Learned estimates of DFT results:

Compound, Space group, System, Method, Remark, Result
PtSiSeS2, C2/m, "(111) surface, from the bulk band edges", ML-HSE, -, conduction band minimum below the vacuum level 4.2 eV
monoclinic Tl8Cl2O13F, Cc, -, ML-r2SCAN+U shifted to the HSE06 gap, -, direct-transition absorption onset at α = 1 × 10⁴ cm⁻¹ 1.2 eV
cubic cesium thallium copper fluoride (Cs2TlCuF6), Fm-3m, -, ML-r²SCAN, -, electron density-of-states effective mass 10 mₑ
tetragonal ordered Mg0.25Cd0.75S, I-42m, "native Cd interstitial (Cd_i), in the growth that favours it most", ML-r2SCAN with HSE06 band edges, further charges may be stable, "formation energy (charge 0, Fermi level at VBM) 3.0 eV"